KAgUSe₃ (Cmcm) by ML-r²SCAN+rVV10 and HSE06 => ε(0) 13
Li₂MgTi₃O₈ (P2₁3) by ML-r2SCAN => hole eff. mass 7 m_0
HoIr₂Zn (P4/mmm), (0 0 1) surface plane by ML-r2SCAN => workfunction 3.5 eV
β-In₀.₅Al₁.₅O₃/β-Ga₂O₃ heterojunction (substrate: β-Al₀.₅Ga₁.₅O₃(001)) by an ML model of a dielectric-dependent hybrid + SOC (remark: this method failed a lab check) => valence band offset E_v(β-Al₁.₅In₀.₅O₃) − E_v(β-Ga₂O₃) -0.2 eV
BaWO₄(001)–Ag(111) interface by ML-r²SCAN+rVV10 with HSE06 band edges => electron barrier height 2.2 eV
K₂SbCl₅ (P2₁/c), (1 0 1̄) surface plane by ML-r²SCAN+rVV10 => E_surf 0.2 J m⁻²
Ni₂Be (I4/mcm), (1 1 0) surface plane by ML-r2SCAN => workfunction 4.6 eV
a-Nb₀.₈La₀.₂O₂.₃/1L-MoS₂ gate stack by ML-r²SCAN with hybrid band edges (remark: a learned potential made the glass; this method failed a lab check) => conduction band offset E_c(Nb₀.₈La₀.₂O₂.₃) − E_c(MoS₂) 0.9 eV
C16H11BrN2O4 (P-1) by ML-r²SCAN+rVV10 => hole eff. mass 9 m_0
CaCl₂F₈ (C2/m) by ML-r2SCAN => hole eff. mass 7 m_0
Mg₂GaSi (Amm2), (0 1 3) surface plane by ML-r2SCAN => workfunction 3.9 eV
ordered Li₃Zn₀.₅Cd₁.₅SbO₆ (P2) by ML-r2SCAN => high-frequency dielectric constant ε_∞ (r2SCAN) 3.8